Estimated by a model fitted to DFT

HfZrO4 [Pc], O on Zr's site next to Zn on Zr's site, an ordered alloy by estimated hybrid DFT (HSE06) (remark: shallow levels aren't counted) → (6-/7-) thermodynamic transition level below the conduction band edge 0.07 eV
wurtzite GaN [P63mc], interstitial Cu next to interstitial O by surrogate hybrid DFT (HSE06) (remark: shallow levels aren't counted) → (2+/+) thermodynamic transition level below the conduction band edge 2.66 eV
wurtzite AlN, C-Be pair (CAl–BeAl) by ML-hybrid DFT (HSE06) (remark: shallow levels aren't counted) → (+/0) thermodynamic transition level below the conduction band edge 4.56 eV
alpha-Al₂O₃, Cl-La pair (Clᵢ–La_Al) by ML-predicted hybrid DFT (HSE06) (remark: shallow levels aren't counted) → (3+/2+) thermodynamic transition level below the conduction band edge 7.95 eV
InGaZnO₄ [#10], Ta-Si pair (TaZn–SiZn), an ordered alloy by estimated hybrid DFT (HSE06) (remark: shallow levels aren't counted) → (4+/3+) thermodynamic transition level below the conduction band edge 0.79 eV